Compound  Space group  Case  Functional  Remark  Result
Cs5Ru3O  C2221  (010) surface  ML-r²SCAN+rVV10  -  surface energy γ 0.18 J m⁻²
(001) B16Fe5N16NiS6 surface  #5  -  ML-r²SCAN  -  workfunction 5.08 eV
Al₂O₃-doped TiO₂ glass (19 mol% Al₂O₃)  -  -  ML-r²SCAN+rVV10  a learned potential made the glass  formation energy per atom (E_form) -3.27 eV per atom
Sm3MoN5  P1  -  ML-HSE06  4f levels left out  predicted E_gap 2.08 eV